Estimates, from a fitted model

# ML-estimated band gap [electron volts]; ML-estimated total thermal conductivity [W/(m K)]
Co2NCl: 1.9, 11.4
Cu0.98Ga0.02Br2: 1.6, 1.88
Ni0.9Co0.1BiO3: 1.4, 2.65
TaAg3Te4: 1.7, 1.13
P-1 SrCo2V0.1As1.9O8: 2.8, 2.09
GdGa(NbO4)2: 4.5, 2.27
CrH5As3NO10: 3.0, 1.74
Ca4Mn3Al3CO15: 2.7, 2.92
Cc Cs3Nb1.7Ta0.3AsSe11: 1.4, 0.51
Co1.7Cr0.3O3: 0.9, 5.1
NaNdO2: 5.1, 3.61
SrCaP2O7: 7.5, 1.59
Cs2HfSeS6: 2.4, 0.78
AgGa0.63In0.37Se2: 1.6, 0.63
RbBr0.7Cl0.3: 7.2, 2.03
SrGeH2S4: 3.6, 1.64
Li3Ba0.5Sr1.5NbN4: 2.5, 2.20
LaOI0.96Cl0.04: 4.9, 2.82
Pnma Cs2CuGeBr2: 2.2, 0.388
Cd0.85Mg0.15Se: 2.1, 2.80
R-3c Ni0.15Fe0.85F3: 3.6, 4.05
PBrO: 4.0, 2.93
ZrLi2Mo3O12: 3.6, 2.55
CdTe0.85S0.15: 1.4, 1.81
Ba0.95Sr0.05Cl2: 7.7, 1.36
Mn0.7Zn1.3InCuSe4: 1.8, 2.09
Ba6Ga1.96Al0.04SiSe11: 2.4, 0.66
Bi2Te2.73Se0.27: 0.20, 1.07
Pb3Br7Cl: 3.1, 0.368
Al2Ge3O9: 5.9, 7.8
AgCuHgGe0.8Sc0.2Te4: 0.54, 0.72
Ir0.4Pb0.6O2: 0.58, 3.06